Within ML-r²SCAN with HSE06 band edges, P-site C in CuGa2PS2 (I-4m2, #119) (remark: further charges may be stable) is found to have a charge-state transition level (0/-) referenced to the VBM of 0.1 eV.

Within ML-r2SCAN, AlGaN2(000-1) with a NbAu2 overlayer is found to have an interfacial energy of 1.7 J/m2.